Estimates from a network trained on simulations for materials that may not exist.

Calculations on amorphous Zn69Ga26Si5 oxide with ML-r2SCAN+rVV10 (remark: a learned potential made the glass) yield a formation energy per atom (E_form) of -1.8 eV per atom.

Calculations on monoclinic Rh36Ga3MgLa13 (No. 8) with ML-r²SCAN yield a predicted band-gap energy of 0.0 eV.

With ML-r2SCAN with HSE06 band edges, we obtain for the point defect Al_Mg in orthorhombic HgMg2S3 (No. 43) (at the chemical potential limit most favorable to the defect) (remark: further charges may be stable) a defect formation energy at mid-gap of -0.4 eV.

Calculations on Sr7Mn2Bi12B4O36 (Cc) with ML-r2SCAN+U and HSE06 yield a low-frequency dielectric constant of 26.

Calculations on tetragonal ZnGd2BaSe5 (102) (No. 140) (from the bulk band edges) with ML-r²SCAN yield an ionization potential of 5.1 eV.

With an ML model of the study of a defect (r2SCAN, against HSE06's band edges), we obtain for the point defect N_i in tetragonal MoMg2O4 (No. 122) (remark: further charges may be stable) a formation energy of the defect with the Fermi level at mid-gap, under growth conditions that favour it of 4.0 eV.

With ML-r2SCAN+U, we obtain for a neutral O vacancy in Co3(O2)4 (R-3) (O-rich) a ΔE_f of 0.6 eV.

With ML-r2SCAN+rVV10 with HSE06 band edges, we obtain for tungsten(110)/rutile-structured germanium dioxide (110) a φ_Bn of 0.8 eV.

With ML-r²SCAN, we obtain for tetragonal Ca2SbGe2 (210) (No. 127) a WF of 3.7 eV.

Calculations on Au2CrS3 (P212121) with ML-HSE06 yield a predicted band-gap energy of 1.0 eV.

With ML-r2SCAN+rVV10, we obtain for the osmium monosilicide (110) [P213]/indium phosphide (110) [F-43m] interface (remark: this method failed a lab check) a W_sep of 2.1 J m⁻².

Calculations on the (221) surface of MgW2Si2O (P4/mmm) with ML-r²SCAN yield an E_surf of 1.4 J m⁻².

With ML-r2SCAN with hybrid band edges, we obtain for the a-Ho0.8Hf0.2O1.6/4H-SiC interface (remark: a learned potential made the glass; this method failed a lab check; 4f levels left out) a conduction-edge offset (Ho0.8Hf0.2O1.6 relative to 4H-SiC) of 0.1 eV.

Calculations on amorphous Ti63Pd37 oxide with ML-r2SCAN with HSE06's shift (remark: a learned potential made the glass; this method failed a lab check) yield a predicted Tauc band gap of 3.5 eV.

Calculations on Ga3Ni7GeMoO16 (P42nm) with ML-r2SCAN+U yield an E_form of -1.6 eV per atom.

Calculations on a Ni2In contact to AlGaN2(000-1) with ML-r2SCAN with HSE06 band edges (remark: this method failed a lab check) yield a φ_Bn of 2.8 eV.